Estimated by a model fitted to DFT

{"compound": "bixbyite diindium trioxide", "system": "(P_O + Te_O) complex", "method": "surrogate HSE06 hybrid DFT", "binding energy (positive if they attract) (P_O(+1) + Te_O(0) → P_O–Te_O(+1)) [eV]": 0.96}
{"compound": "4H-carborundum", "space_group": "P63mc", "system": "diffusion of Si-site Bi via Si vacancies, net charge 0", "method": "surrogate r2SCAN meta-GGA", "migration barrier [eV]": 5.28}
{"compound": "α-Al2O3", "space_group": "R-3c", "system": "As on Al's site next to F on O's site", "method": "ML-estimated HSE06 hybrid DFT", "binding energy (positive if they attract) (between neutral defects) [eV]": 3.09}
{"compound": "monoclinic HfO2", "space_group": "P21/c", "system": "Ca on Hf's site next to interstitial Fe", "method": "ML-HSE06 hybrid DFT", "remark": "shallow levels aren't counted", "transition level above valence band (+1/0) [eV]": 2.45}
{"compound": "m-zirconium(IV) oxide", "system": "(Sc_Zr + O_i) complex", "method": "estimated HSE06 hybrid DFT", "remark": "shallow levels aren't counted", "transition level above valence band (0/-1) [eV]": 1.3}